Task: estimate the ML-DFT (r2SCAN) result for La3SbPdS7 (space group P63).
Answer: highest lattice vibrational frequency 379 cm^-1

Q: What does ML-r²SCAN+rVV10 give for HgSr2Te2O (space group Cmc21)?
A: The highest lattice vibrational frequency is 443 cm^-1.

Task: estimate the ML-DFT (r2SCAN) result for Be2Ge5N8 (space group Pmn21).
Answer: highest lattice vibrational frequency 967 cm^-1

Task: estimate the ML-DFT (r2SCAN) result for LaPt3B2 (space group P6/mmm).
Answer: highest lattice vibrational frequency 616 cm^-1

Q: What does ML-r²SCAN+U give for SrTa2Ni3W2O12 (space group P4/n)?
A: The highest lattice vibrational frequency is 849 cm^-1.

Q: What does ML-DFT (r2SCAN) give for ZnSc2S4 thiospinel?
A: The highest lattice vibrational frequency is 399 cm^-1.

Q: What does ML-r²SCAN+U give for Ag2YAlO4 (space group P-3m1)?
A: The highest lattice vibrational frequency is 738 cm^-1.

Q: What does ML-DFT (r2SCAN) give for Zr6V2As2Se3Br8 (space group P-4)?
A: The highest lattice vibrational frequency is 289 cm^-1.

Task: estimate the ML-DFT (r2SCAN) result for Hf5Sn4 (space group P63/mcm).
Answer: highest lattice vibrational frequency 220 cm^-1

Task: estimate the ML-DFT (r2SCAN) result for Ag3LiS2 (space group P321).
Answer: highest lattice vibrational frequency 378 cm^-1

Task: estimate the ML-DFT (r2SCAN) result for Fe2VGa (space group Fm-3m).
Answer: highest lattice vibrational frequency 313 cm^-1

Q: What does ML-DFT (r2SCAN) give for CaYAlO4 (space group I4mm)?
A: The highest lattice vibrational frequency is 835 cm^-1.

Task: estimate the ML-DFT (r2SCAN) result for CdSb3(SO4)6 (space group R3).
Answer: highest lattice vibrational frequency 1276 cm^-1

Task: estimate the ML-DFT (r2SCAN) result for GaBP2 (space group P-4m2).
Answer: highest lattice vibrational frequency 716 cm^-1

Q: What does ML-r²SCAN+rVV10 give for H33C26N3O5 (space group P63/m)?
A: The highest lattice vibrational frequency is 3338 cm^-1.

Task: estimate the ML-DFT (r2SCAN) result for ZnVO3F (space group P-1).
Answer: highest lattice vibrational frequency 1027 cm^-1

Q: What does ML-DFT (r2SCAN) give for Mg2SnGeN4 (space group I-42m)?
A: The highest lattice vibrational frequency is 762 cm^-1.

Task: estimate the ML-r²SCAN+rVV10 result for In2TeO4 (space group I4/m).
Answer: highest lattice vibrational frequency 662 cm^-1

Task: estimate the ML-DFT (r2SCAN) result for NaTl3Cu4S2O12 (space group C2/m).
Answer: highest lattice vibrational frequency 1103 cm^-1

Q: What does ML-r²SCAN+rVV10 give for Sr2HgS3 (space group P-3m1)?
A: The highest lattice vibrational frequency is 304 cm^-1.

Q: What does ML-r²SCAN+rVV10 give for CsBe2GaTe3Se (space group P-1)?
A: The highest lattice vibrational frequency is 524 cm^-1.

Task: estimate the ML-DFT (r2SCAN) result for MnCr2Al (space group Ama2).
Answer: highest lattice vibrational frequency 345 cm^-1

Task: estimate the ML-r²SCAN+rVV10 result for CaLa2Te4 (space group Cmcm).
Answer: highest lattice vibrational frequency 196 cm^-1

Task: estimate the ML-DFT (r2SCAN) result for Sr3Zr2P7Ru5 (space group R3m).
Answer: highest lattice vibrational frequency 415 cm^-1